Values estimated by a neural network for possibly hypothetical materials (not simulated directly)

crystal	space group	system	method	remark	result
Ni(111) on LaOBr(001) (matlockite structure)	-	-	ML-r2SCAN+rVV10 with HSE06 band edges	-	Schottky barrier height for electrons 1.44 eV
non-crystalline 68.2SiO2·11.7B2O3·20.1BaO	-	-	ML-r2SCAN+rVV10	a learned potential made the glass	elastic modulus 48.2 GPa
a-Co37Fe25B38	-	-	ML-r2SCAN	a learned potential made the glass	formation energy -0.04 eV atom⁻¹
Li6 N6 Ti2 U1	P-31m	-	ML-LDA	-	shear modulus 105 GPa
Ba2 Nb1 Y1	P6_3/mmc	-	ML-r2SCAN, quasi-harmonic to first order	-	mean linear thermal expansion coefficient at 300 K from r2SCAN 15.0 10⁻⁶/K
In0.9375Al0.0625As0.5625P0.4375/In0.3125Al0.6875Sb, strained to ZnTe (001)	-	-	ML-HSE06 + spin-orbit coupling	this method failed a lab check	CBO (second layer − the first layer) 1.05 eV
FrCu3S2	P43212	neutral S vacancy, S-rich	ML-HSE06+D3	-	ΔEf 2.74 eV
Ba2 Be2 O6 Ti1	R-3m	gallium substituting for barium (GaBa)	an ML model of the study of a defect (r2SCAN, against HSE06's band edges, with one trapped carrier's self-interaction removed)	further charges may be stable	defect formation energy (DFE) with EF at the center of the band gap, under defect-favoring growth conditions 2.21 eV
Na6WNiAs4	I222	-	ML-HSE06	-	estimated E_gap 0.94 eV
Ga2 Gd3 Y1	P6/mmm	(0001) slab	ML-r2SCAN	-	vacuum work function 2.95 eV
Ga2Si2O7	P21/c	P on Si's site, in the growth that favours it most	ML-r2SCAN with HSE06 band edges	further charges may be stable	defect formation energy E^f for a mid-gap Fermi level -0.45 eV
La2Fe12Sb7	Pm	-	ML-r2SCAN	-	free-carrier plasma frequency 1.67 eV
ordered In0.5Ga0.5Br2	P2/c	(10-1) slab	ML-r2SCAN+rVV10	-	E_vac − E_VBM 6.55 eV
Mg2SnO4 (magnesium orthostannate)	Pbam	-	ML-r2SCAN	-	K0 155 GPa
Hf5Ga3 contact on cadmium selenide (0001)	-	-	ML-r2SCAN with HSE06 band edges	this method failed a lab check	Schottky barrier height for electrons -0.57 eV
Bi2 O5 Zr1	Cmc2_1	(310) slab, from the bulk band edges	ML-HSE06	-	E_vac − E_VBM 7.16 eV
C16H24N6O22	P-1	-	ML-r2SCAN+rVV10	-	hole effective mass mh* 16.0 m_0
K2 Te2 V1	P-3m1	(10-11) slab	ML-r2SCAN+rVV10	-	E_vac − E_VBM 2.64 eV
Pnma Pt2Ge3(100) on Fd-3m La2Hf2O7(110)	-	-	ML-r2SCAN+rVV10 with HSE06 band edges	this method failed a lab check	Schottky barrier height for electrons 2.37 eV
non-crystalline 75.3SiO2·17.6La2O3·7.1ZrO2	-	-	an ML model of a learned potential	-	mass per unit volume 3.73 g/cm³
O4 Pb1 Ti1	P4/nbm	fluorine substituting for oxygen (FO), defect formation energy minimized over growth conditions	ML-r2SCAN with HSE06 band edges	further charges may be stable	defect formation energy E^f for a mid-gap Fermi level -0.61 eV
Y3Mg2ScMo2O12	R32	-	ML-r2SCAN+U	-	estimated E_gap 1.53 eV
Ge4 S5	Pna2_1	-	ML-DD-RSH-CAM with spin-orbit coupling	-	estimated E_gap 2.14 eV
ordered Al2CSe0.5S0.5	I-4	indium substituting for aluminum (InAl), defect formation energy minimized over growth conditions	ML-r2SCAN with HSE06 band edges	further charges may be stable	defect formation energy E^f for a mid-gap Fermi level 1.33 eV